This document contains no calculations or measurements, only machine-learned estimates of what each named method would give. Some random noise has been added.

Density functional theory with ML-estimated r²SCAN puts the bulk-to-interface segregation energy for substitutional selenium at the interface of amorphous La0.6Al0.4O1.5 on germanium(001) (remark: an idealized interface; a learned potential made the glass) at -1.5 eV.
When the Mg–Sc complex (Mg<sub>Zn</sub>–Sc<sub>Zn</sub>) in cubic ZnTe is treated with ML-estimated HSE06, the pair binding energy (neutral pair from neutral constituents, isolated defects minus complex) is 0.6 eV.
We consider indium(101) in contact with hafnium carbide (001) (rock salt type) across an interface containing nitrogen at 0.83 monolayer coverage (remark: this method has passed no lab check, and failed one on pairs that react), for which the ML-estimated r2SCAN+rVV10 relaxed separation energy per unit area is 1.1 J/m^2.
For the total complex binding energy (summed formation energies of the neutral constituents minus that of the neutral cluster) of a monovacancy with one Se and three S substituted in its first shell in diamond-cubic Ge (Fd-3m), ML-estimated HSE06 yields 8.9 eV.
Note on the STe3V cluster in Si: total binding energy (fully separated minus clustered, neutral charge states throughout) with ML-estimated HSE06 is about 10.8 eV.
With ML-estimated r²SCAN, the segregation energy (dopant energy at the best interface site minus that inside the semiconductor) for interstitial nickel at the buried interface of chromium monogermanide-covered silicon(111) (remark: an idealized interface) is -1.5 eV.
ML-estimated r²SCAN predicts the relaxed work of separation (cost per unit area of detaching the film, with the impurity on the more favourable face) for the titanium nitride (001)/Ta-terminated Ta2AlC(0001) (211 MAX type) boundary decorated with nitrogen at a dose of 7.2e14 cm^-2 (remark: not checked against measurements) to be 1.0 J/m^2.
The relaxed work of adhesion for the interface between tin(100) and zirconium nitride (001) (rock salt type) containing 7.6e14 sulfur atoms per square centimetre (remark: this method has passed no lab check, and failed one on pairs that react), according to ML-estimated r2SCAN+rVV10, is about 0.7 J/m^2.
Based on ML-estimated HSE06, the binding energy (positive if they attract) (between neutral defects) for Mn on C's site next to Sb on C's site in C (Fd-3m) is estimated at 4.7 eV.
For reference, the ML-estimated r2SCAN+rVV10 work of adhesion (energy per area to part the interface into relaxed surfaces, leaving the impurity where the energy is lower) for the interface between titanium aluminide (101) and hafnium oxide (110) (polar orthorhombic hafnia structure) containing a sheet density of 2.1e14 fluorine atoms per cm² (remark: this method failed a lab check: a work of adhesion's change between two substrates) is 1.46 J/m^2.
Our ML-estimated r²SCAN estimate of the interface segregation energy (referenced to the dopant inside the semiconductor, negative if the best interface site attracts it) for an interface between ruthenium dioxide and SiGe(001) containing an interstitial palladium atom (remark: an idealized interface) is -1.6 eV.
With exchange and correlation described by ML-estimated HSE06, the association energy (neutral pair from neutral constituents, positive means attraction) for an Al_i-Zr_i pair in gallium antimonide (GaSb) is about 1.0 eV.
